Estimates from a network trained on simulations for real and hypothetical materials

At the ML-r²SCAN level, Ho5Ni2Rh (space group No. 140) shows a speed of sound (transverse waves) of 1.33 km s⁻¹.
At the ML-r²SCAN level, Y2Ru2Ga (space group No. 71) shows a speed of sound (transverse waves) of 2.17 km s⁻¹.